Mo impurity in Al at T = 700 K by ML-DFT (r2SCAN) => free energy of segregation to grain boundaries -0.34 eV
Ga5H16LaN2O4 (space group C2/c, monoclinic) by ML-r²SCAN+rVV10 => electron effective mass 0.95 m_e
Sb impurity in Ru at T = 650 K by ML-DFT (r2SCAN) => free energy of segregation to grain boundaries -0.77 eV
BiCu2SbS4 (space group Pmn2_1, orthorhombic), sulfur vacancy by ML-r²SCAN with HSE06 band edges (remark: further charges may be stable) => transition level above valence band (0/-1) 1.11 eV
Sm2P4O9 (space group P-1, triclinic) by ML-r²SCAN+rVV10 => formation energy -2.61 eV/atom
KScAs2O7 (space group C2, monoclinic) by ML-DFT (r2SCAN) => electron effective mass 0.56 m_e
Ni3Sb on Si(110) by ML-r²SCAN with HSE06 band edges (remark: this method failed a lab check) => electron barrier 0.52 eV
ReLa on an a-ZrO2 substrate by ML-DFT (r2SCAN) (remark: a learned potential made the glass) => unrelaxed work of separation 3.16 J/m²
Li2SnTe2 (lithium tin telluride) (space group P-3m1, trigonal), neutral tellurium vacancy, Te-rich by ML-DFT (r2SCAN) => formation energy 2.74 eV
MnFe3AuN4 (manganese iron gold nitride) (space group R3m, rhombohedral) by ML-DFT (r2SCAN) => resistivity at 300 K 60 μΩ cm
PdGa2Se4 (space group I4/m), (001) surface by ML-DFT (r2SCAN) => ionization potential 5.74 eV
Rh (space group Fm-3m), dilute Zn solute by ML-DFT (r2SCAN) => heat of solution from its element -0.59 eV
HgGaAlSe4 (mercury gallium aluminum selenide) (space group I-4, tetragonal), lithium-for-mercury substitution by ML-DD-RSH-CAM (remark: further charges may be stable) => transition level above valence band (0/-1) 0.33 eV
PrMnSi (praseodymium manganese silicide) (space group P4/nmm, tetragonal) by ML-DFT (r2SCAN) => plasma frequency 1.26 eV
Zn4PS2Cl (space group I-42m, tetragonal), (110)-oriented surface by ML-DFT (r2SCAN) => surface energy 0.48 J/m2
SrBi2F11 (strontium bismuth fluoride) (space group Ibam, orthorhombic), (010)-oriented surface by ML-DFT (r2SCAN) => work function 7.13 eV
Gd8O3N2 (space group R-3m, rhombohedral) by ML-DFT (r2SCAN) => plasma energy in r2SCAN 2.08 eV
SnH6C2OSF2 (space group P-1, triclinic) by ML-DFT (r2SCAN) => electronic permittivity by r2SCAN 2.78
Mn3V6Al2 (space group Im-3m) by ML-DFT (r2SCAN) => resistivity at 300 K 58 μΩ cm
InAs1−xPx (x = 0.25)/InxAl1−xP (x = 0.8125) heterojunction grown on InAs(110) by ML-HSE06 with spin–orbit coupling (remark: this method failed a lab check) => hole barrier from the first layer into the second 0.23 eV
crystalline Ni3Al on an a-HfO2 substrate, interfacial oxygen 4.5 nm⁻² by ML-DFT (r2SCAN) (remark: a learned potential made the glass) => unrelaxed work of separation 3.21 J/m²
non-crystalline Si0.72Y0.15Mg0.13OxNy (N/(N+O) = 0.38) by an ML model of a learned potential => density 3.15 g/cm³
CsRbAg2HfSe4 (space group P2) by ML-r²SCAN+rVV10 => hole mass 0.98 m_e
largely disordered AlRh on an a-ZrO2 substrate, interfacial oxygen 2 nm⁻² by ML-DFT (r2SCAN) (remark: a learned potential made the glass; this method failed a lab check) => effective work function 4.15 eV